Estimates for ideal, clean interfaces

compound; theory; remark; result
cubic SrHg (100) deposited on rhombohedral NaBiO3 (0001); surrogate r2SCAN+rVV10; this method failed a lab check: work of separation; work of interfacial separation 3.9 J/m2
F-43m CdTe(100) on F-43m YPtSb(100); surrogate r2SCAN+rVV10; -; work of interfacial separation 1.2 J/m2
orthorhombic CoGe2 (201) deposited on orthorhombic TaB (111); surrogate r2SCAN+rVV10; -; work of interfacial separation 3.2 J/m2
hexagonal Ti5Si3 (10-10) deposited on cubic K3OI (100); surrogate r2SCAN+rVV10; this method failed a lab check: work of separation; work of interfacial separation 1.8 J/m2
Pm-3n V3Sn(100) on Fd-3m MgAl2O4(100); surrogate r2SCAN+rVV10; this method failed a lab check: work of separation; work of interfacial separation 2.2 J/m2
cubic AgBr (100) deposited on cubic LiH (100); surrogate r2SCAN+rVV10; -; work of interfacial separation 0.4 J/m2
cubic YPt3 (111) deposited on rhombohedral NiCl2 (0001); surrogate r2SCAN+rVV10; this method failed a lab check: work of separation; work of interfacial separation 0.6 J/m2
hexagonal ThNi2 (10-11) deposited on orthorhombic MgSiN2 (010); surrogate r2SCAN+rVV10; this method failed a lab check: work of separation; work of interfacial separation 2.1 J/m2
hexagonal Sr (10-11) deposited on hexagonal ZrNi3 (10-11); surrogate r2SCAN+rVV10; -; work of interfacial separation 2.4 J/m2
Ni (001) deposited on Ta2C (0001) (anti-CdI2 structure); surrogate r2SCAN+rVV10; this method has passed no lab check, and failed one on pairs that react; work of separation (WoS) 5.7 J/m2
cubic RuAl (100) deposited on orthorhombic Cu3Ge (001); surrogate r2SCAN+rVV10; -; work of interfacial separation 4 J/m2
Cu3Au (111) deposited on SiO2 (100) (rutile structure); surrogate r2SCAN+rVV10; this method failed a lab check: a work of adhesion's change between two substrates; work of separation (WoS) 0.3 J/m2